ML estimates for real and hypothetical materials (not first-principles results):

Task: estimate the ML-DFT-r2SCAN result for BiNSbSc$_{4}$ [Cmcm, no. 63].
Answer: bulk modulus 87 GPa

Task: estimate the ML-DFT-r2SCAN result for NaTiWS4 [Cm].
Answer: hole mass 1.01 m_e

Q: What does ML-DFT-r2SCAN give for Si solute in Pd at 650 K?
A: The free energy of segregation to grain boundaries is -0.93 eV.

Task: estimate the ML-r2SCAN with HSE06 band edges result for an Al$_{Si}$ center in N$_{6}$O$_{15}$Si$_{8}$Ti$_{4}$ [P2$_{1}$/c, no. 14] (remark: further charges may be stable).
Answer: transition level above valence band (+1/0) 0.17 eV

Task: estimate the ML-r2SCAN+U result for CuHgMn2O6 [P-1].
Answer: mean electron mass 2.51 m_e

Q: What does ML-r2SCAN with HSE06 band edges give for a Ge$_{Si}$ center in GeO$_{7}$Si$_{2}$Tl$_{2}$ [P$\bar{1}$, no. 2] (remark: further charges may be stable)?
A: The transition level above valence band (0/-1) is 3.92 eV.

Q: What does ML-DFT-r2SCAN give for Sb$_{3}$Se$_{5}$Ta [Imm2, no. 44]?
A: The phonon-limited resistivity at 300 K is 132 μΩ cm.

Task: estimate the ML-r2SCAN with HSE06's shift result for amorphous Te-Se-Ge-Ga (28 at.% Se, 24 at.% Ge and 8 at.% Ga, balance Te) (remark: a learned potential made the glass; this method failed a lab check).
Answer: predicted Tauc gap 0.80 eV

Q: What does ML-r2SCAN on a learned potential's paths give for Mn migration by the vacancy mechanism in Mn3Sb [P63/mmc] (path: the easiest)?
A: The migration barrier is 0.67 eV.

Task: estimate the ML model of the study of a defect (r2SCAN, against HSE06's band edges, with one trapped carrier's self-interaction removed) result for a Va$_{Zn}$ center in HgS$_{3}$Zn$_{2}$ [Cc, no. 9] (remark: further charges may be stable).
Answer: defect's formation energy in mid-gap, under the growth that favours it 1.55 eV

Task: estimate the ML-r2SCAN+rVV10 result for CsLiPu2S4 [Cmcm].
Answer: energy of formation -1.96 eV/atom

Q: What does ML-DFT-r2SCAN give for largely disordered YZr in contact with a-HfO$_{2}$ (remark: a learned potential made the glass)?
A: The unrelaxed work of separation is 4.15 J/m².